Machine-learning estimates, not calculations

The Sn_Si–P_N center in beta-Si3N4 was studied in ML-hybrid DFT (HSE06), where its pair binding energy (energy cost of separating the pair) for P_N^{0} + Sn_Si^{2-} ⇌ (P_N-Sn_Si)^{2-} equals 0.76 eV.
Within ML-predicted hybrid DFT (HSE06), the Cl_N–Al_Si center in sinoite (Si2N2O) is found to have a pair binding energy (energy cost of separating the pair) for Al_Si^{1-} + Cl_N^{0} ⇌ (Al_Si-Cl_N)^{1-} of 0.51 eV.
Within estimated hybrid DFT (HSE06), the Fe_i–F_i center in c-Si is found to have a pair binding energy (energy cost of separating the pair) for F_i^{1-} + Fe_i^{1+} ⇌ (F_i-Fe_i)^{0} of 1 eV.
Within ML-estimated hybrid DFT (HSE06), the O_i–Al_Si center in alpha-quartz SiO2 is found to have a pair binding energy (energy cost of separating the pair) for Al_Si^{1-} + O_i^{2-} ⇌ (Al_Si-O_i)^{3-} of -1.47 eV.
Within ML-hybrid DFT (HSE06), the F_i–Be_Ti center in tetragonal SrTiO3 (space group I4/mcm, #140) is found to have a pair binding energy (energy cost of separating the pair) for Be_Ti^{2-} + F_i^{1-} ⇌ (Be_Ti-F_i)^{3-} of 0.2 eV.
Within ML-estimated hybrid DFT (HSE06), Ca on Sn's site next to interstitial Co in rutile SnO2 (space group P42/mnm) is found to have a pair binding energy (energy cost of separating the pair) for neutral pair from neutral constituents of 5.26 eV.
Within ML-estimated hybrid DFT (HSE06), the O_i–C_N center in hexagonal GaN is found to have a pair binding energy (energy cost of separating the pair) for C_N^{0} + O_i^{1+} ⇌ (C_N-O_i)^{1+} of 1.97 eV.
The Mn_Si–Ga_Si center in 4H-SiC was studied in ML-estimated hybrid DFT (HSE06), where its pair binding energy (energy cost of separating the pair) for Ga_Si^{1-} + Mn_Si^{1+} ⇌ (Ga_Si-Mn_Si)^{0} equals 0.56 eV.
Within ML-predicted hybrid DFT (HSE06), the V_O–Si_Cu center in cuprite (Cu2O) is found to have a pair binding energy (energy cost of separating the pair) for Fermi level at the conduction band minimum of 0.13 eV.
Within ML-estimated hybrid DFT (HSE06), Ba on Hf's site next to Fe on Hf's site in monoclinic HfO2 (space group P21/c) is found to have a pair binding energy (energy cost of separating the pair) for Fermi level at the conduction band minimum of -0.45 eV.
Within ML-hybrid DFT (HSE06), Sc on Zn's site next to interstitial Fe in InGaZnO4 (space group P2/m) (an ordered alloy) is found to have a pair binding energy (energy cost of separating the pair) for Sc_Zn^{1+} + Fe_i^{2+} ⇌ (Sc_Zn-Fe_i)^{3+} of -0.65 eV.
Within ML-estimated hybrid DFT (HSE06), the Cu_i–Ge_Ga center in β-Ga2O3 is found to have a pair binding energy (energy cost of separating the pair) for Fermi level at the host's own trapped hole's level of -0.79 eV.
The V_W–F_S center in 2H-WS2 (space group P63/mmc, #194) was studied in ML-estimated hybrid DFT (HSE06), where its pair binding energy (energy cost of separating the pair) for F_S^{0} + V_W^{2-} ⇌ (F_S-V_W)^{2-} equals 2.33 eV.
The Na_Si–Mn_Hf center in zircon-type HfSiO4 was studied in ML-hybrid DFT (HSE06), where its pair binding energy (energy cost of separating the pair) for Mn_Hf^{0} + Na_Si^{3-} ⇌ (Mn_Hf-Na_Si)^{3-} equals 0.94 eV.
As on O's site next to Cu on Zn's site in wurtzite ZnO (space group P63mc) was studied in surrogate hybrid DFT (HSE06), where its pair binding energy (energy cost of separating the pair) for As_O^{1-} + Cu_Zn^{0} ⇌ (As_O-Cu_Zn)^{1-} equals 0.68 eV.
Within ML-hybrid DFT (HSE06), the Ni_i–Li_i center in ZB GaAs is found to have a pair binding energy (energy cost of separating the pair) for neutral pair from neutral constituents of 0.14 eV.